Predictions of a model fitted to DFT for materials that may not exist (not simulated directly)

Pb(111) on BaF2(111) (fluorite structure) | ML-r²SCAN+rVV10 (remark: this method failed a lab check) | contact angle θ 111 deg
Au(111)–MgCO3(10−14) (calcite type) interface | ML-r²SCAN+rVV10 (remark: this method failed a lab check) | contact angle θ 130 deg
V(110)–ZrO2-ended BaZrO3(001) (cubic perovskite type) interface | ML-r²SCAN+rVV10 (remark: this method failed a lab check) | contact angle θ 110 deg
NiAl(110) on B-ended AlB2(0001) (aluminium diboride structure) | ML-r²SCAN+rVV10 (remark: this method failed a lab check) | contact angle θ 55 deg
Na(110)–Al2O3(11−20) (corundum structure) interface | ML-r²SCAN+rVV10 (remark: this method failed a lab check) | contact angle θ 2 deg
NiAl(110) on CaSnO3(001) (orthorhombic perovskite structure) | ML-r²SCAN+rVV10 (remark: this method failed a lab check) | contact angle θ 90 deg
Ba(110)–NaCl(001) (rock salt type) interface | ML-r²SCAN+rVV10 (remark: this method failed a lab check) | contact angle θ 111 deg
Pb(111)–VB(101) (CrB type) interface | ML-r²SCAN+rVV10 (remark: this method failed a lab check) | contact angle θ 0 deg